1. NaCuMnO$_4$ (Imma): ML-r2SCAN+U electron band mass 1.9 m_e
2. Sr$_5$CaTe$_6$ (C2/m): ML-r2SCAN+rVV10 electron band mass 0.4 m_e
3. InSi$_2$P (Pmn2$_1$): ML-DFT (r2SCAN) electron band mass 0.3 m_e
4. BaCaNbAg$_2$AsSe$_8$ (P2$_1$/m): ML-r2SCAN+rVV10 electron band mass 0.7 m_e
5. Hg$_4$SiTe$_6$ (Cc): ML-r2SCAN+rVV10 electron band mass 0.08 m_e
6. BaCl$_4$ (P$\bar{1}$): ML-r2SCAN+rVV10 electron band mass 2.7 m_e
7. NaCa$_2$AcS$_4$ (P2/m): ML-r2SCAN+rVV10 electron band mass 0.5 m_e
8. ZnHg2CdF8 (I-4m2): ML-DFT (r2SCAN) electron band mass 0.4 m_e
9. Cs6In3As5 (Cmce): ML-DFT (r2SCAN) electron band mass 0.3 m_e
10. FeGeS2 (C222): ML-r2SCAN+rVV10 electron band mass 1.7 m_e
11. Ba$_2$ThSnO$_6$ (R3): ML-DFT (r2SCAN) electron band mass 0.5 m_e
12. ZnBe$_2$Se$_3$ (Pna2$_1$): ML-r2SCAN+rVV10 electron band mass 0.4 m_e
13. Ti$_2$O$_3$S (P4/nmm): ML-r2SCAN+rVV10 electron band mass 0.8 m_e
14. BaPd2Se3 (P212121): ML-DFT (r2SCAN) electron band mass 0.8 m_e
15. SnAs$_2$O$_7$ (C2): ML-DFT (r2SCAN) electron band mass 0.4 m_e
16. Pr2NdInTe2As2 (Pmn21): ML-HSE06 with spin–orbit coupling electron band mass 0.4 m_e